Estimated by a model fitted to DFT

When a defect pair of a substitutional Ta impurity at the Hf site and a substitutional Li impurity at the Zr site in HfO4Zr (Pc) (ordered arrangement of the alloy atoms) is calculated with ML-HSE06, the pair binding energy (neutral pair from neutral constituents, positive if bound) is 3.98 eV.
When a defect pair of a Si vacancy defect and a substitutional Se impurity at the O site in zircon-type HfO4Si is calculated with ML-HSE06, the pair binding energy (Se_O^× + Vac_Si^× → (Se_O–Vac_Si)^×, positive if bound) is 5.7 eV.
When vacancy-assisted diffusion of substitutional W on Sc sites in O3Sc2 (Ia-3) (bixbyite, neutral) is calculated with ML-r2SCAN, the migration barrier is 3.25 eV.
When a defect pair of the N interstitial and a substitutional Hf impurity at the Si site in α-quartz O2Si is calculated with ML-HSE06, the pair binding energy (Hf_Si^× + N_i^•• → (Hf_Si–N_i)^••, positive if bound) is 0.53 eV.
We ran ML-estimated HSE06 on a defect pair of an O substitutional and a B substitutional in diamond cubic Si (Fd-3m) and found that its pair binding energy (EF at the CBM, positive if bound) is 0.32 eV.
We ran ML-predicted HSE06 on a defect pair of a substitutional Ti impurity at the Zn site and a substitutional F impurity at the O site in zincite (OZn) and found that its pair binding energy (F_O^• + Ti_Zn^•• → (F_O–Ti_Zn)^•••, positive if bound) is -1.22 eV.
We ran ML-predicted HSE06 on C on O's site next to interstitial K in HfO2 (Pca21) (remark: shallow levels aren't counted) and found that its (+1/−1) defect level above the top of the valence band is 2.97 eV.
When vacancy-assisted diffusion of substitutional W on Al sites in Al2O3 (C2/m) (θ-phase, -2 charge state) is calculated with ML-r2SCAN, the migration barrier is 2.97 eV.
We ran ML-predicted HSE06 on Ga on Ge's site next to interstitial Cu in diamond-cubic Ge (Fd-3m) and found that its pair binding energy (neutral pair from neutral constituents, positive if bound) is 1.16 eV.
We ran ML-predicted HSE06 on a defect pair of the N interstitial and a substitutional Cl impurity at the C site in 4H-CSi (remark: shallow levels aren't counted) and found that its (−1/−2) defect level below the bottom of the conduction band is 0.01 eV.
We ran surrogate HSE06 on a defect pair of the Li interstitial and a substitutional Sn impurity at the Zr site in monoclinic O2Zr (P21/c) and found that its pair binding energy (neutral pair from neutral constituents, positive if bound) is 1.09 eV.
When vacancy-assisted diffusion of substitutional Cu on Be sites in BeO (P63mc) (wurtzite, -2 charge state) is calculated with estimated r2SCAN, the migration barrier is 1.8 eV.
When a defect pair of a substitutional C impurity at the As site and a substitutional Br impurity at the As site in cubic AsB is calculated with ML-predicted HSE06 (remark: shallow levels aren't counted), the acceptor ionization energy (0/−1) is 1.7 eV.
We ran ML-HSE06 on a defect pair of a substitutional C impurity at the O site and a substitutional Ba impurity at the In site in cubic In2O3 and found that its pair binding energy (Fermi level at the host's own trapped hole's level, positive if bound) is 2.18 eV.
When a defect pair of the Mn interstitial and the F interstitial in beta-Ga2O3 (C2/m) is calculated with ML-predicted HSE06 (remark: shallow levels aren't counted), the (+1/0) defect level above the top of the valence band is 3.02 eV.
When a defect pair of a substitutional N impurity at the O site and a substitutional La impurity at the Ti site in rutile O2Ti (P42/mnm) is calculated with ML-predicted HSE06 (remark: shallow levels aren't counted), the (+3/−2) defect level above the top of the valence band is 1.68 eV.